Machine-learning estimates, not calculations

film of cubic LaPd₃(100) on tetragonal Ba₃TiS₅(001); ML-estimated r2SCAN+rVV10 (remark: this method failed a lab check: work of separation); work of separation W_sep: 1.3 J/m2
P63mc Ru7B3(10-10) on P4/mmm CoPt(001); ML-estimated r2SCAN+rVV10; work of separation W_sep: 4.47 J/m2
film of hexagonal MoP(101̄0) on cubic LaNi₂(100); ML-estimated r2SCAN+rVV10; work of separation W_sep: 3.36 J/m2
film of cubic GaSb(100) on orthorhombic PtO₂(110); ML-estimated r2SCAN+rVV10; work of separation W_sep: 2.08 J/m2
film of orthorhombic PtSi(101) on tetragonal AgYTe₂(101); ML-estimated r2SCAN+rVV10 (remark: this method failed a lab check: work of separation); work of separation W_sep: 1.44 J/m2
film of tetragonal BaO₂(001) on rhombohedral NaScO₂(0001); ML-estimated r2SCAN+rVV10; work of separation W_sep: 0.56 J/m2
film of orthorhombic Hf₃AlN(001) on rhombohedral RbNdS₂(0001); ML-estimated r2SCAN+rVV10 (remark: this method failed a lab check: work of separation); work of separation W_sep: 0.27 J/m2
film of cubic CoAl(100) on cubic ZnTe(100); ML-estimated r2SCAN+rVV10 (remark: this method failed a lab check: work of separation); work of separation W_sep: 2.65 J/m2
MnP-structured NiSi(011) with a Ru(0001) overlayer; ML-estimated r2SCAN+rVV10 (remark: this method has passed no lab check, and failed one on pairs that react); work of separation W_sep: 4.37 J/m2
film of orthorhombic TaB(111) on cubic LaRh₂(100); ML-estimated r2SCAN+rVV10; work of separation W_sep: 3.84 J/m2
film of tetragonal Mo₅Ge₃(101) on monoclinic MoO₂(100); ML-estimated r2SCAN+rVV10; work of separation W_sep: 2.21 J/m2
film of hexagonal PtSn(101̄0) on hexagonal Ru(101̄0); ML-estimated r2SCAN+rVV10; work of separation W_sep: 3.36 J/m2
film of orthorhombic LaGaO₃(100) on cubic Na₂O(110); ML-estimated r2SCAN+rVV10; work of separation W_sep: 1.66 J/m2
film of rhombohedral NiCl₂(0001) on cubic In₂O₃(110); ML-estimated r2SCAN+rVV10; work of separation W_sep: 0.33 J/m2
P63/mmc Zr(0001) on I4/mcm W5Si3(101); ML-estimated r2SCAN+rVV10; work of separation W_sep: 4.39 J/m2
I41md NbAs(001) on Pm-3m Ni3Si(100); ML-estimated r2SCAN+rVV10; work of separation W_sep: 5.24 J/m2
scheelite-structured LiYF₄(101) with a Be(0001) overlayer; ML-estimated r2SCAN+rVV10 (remark: this method failed a lab check: a work of adhesion's change between two substrates); work of separation W_sep: 0.49 J/m2
CrB-structured YSi(111) with a TiAl(101) overlayer; ML-estimated r2SCAN+rVV10 (remark: this method has passed no lab check, and failed one on pairs that react); work of separation W_sep: 2.39 J/m2
rutile-structured RuO₂(100) with a Bi(0001) overlayer; ML-estimated r2SCAN+rVV10 (remark: this method has passed no lab check, and failed one on pairs that react); work of separation W_sep: 0.76 J/m2
film of orthorhombic BaTiO₃(010) on monoclinic Bi₂In₄S₉(001); ML-estimated r2SCAN+rVV10; work of separation W_sep: 1.02 J/m2
TiO₂(110) (brookite type) with a CuAu(101) overlayer; ML-estimated r2SCAN+rVV10 (remark: this method failed a lab check: a work of adhesion's change between two substrates); work of separation W_sep: 0.69 J/m2
film of cubic Mo₃Ga(110) on cubic Co₂MnGa(110); ML-estimated r2SCAN+rVV10; work of separation W_sep: 4.77 J/m2
Sn-ended 211 MAX-structured Zr₂SnC(0001) with an AgMg(110) overlayer; ML-estimated r2SCAN+rVV10 (remark: this method has passed no lab check, and failed one on pairs that react); work of separation W_sep: 1.96 J/m2
fluorite-structured CeO₂(111) with a Sr(111) overlayer; ML-estimated r2SCAN+rVV10 (remark: this method failed a lab check: a work of adhesion's change between two substrates); work of separation W_sep: 1.94 J/m2